At the ML-r²SCAN+rVV10 level, NiSc2RuTe2 (space group I-42d) shows a m_h of 0.45 m₀.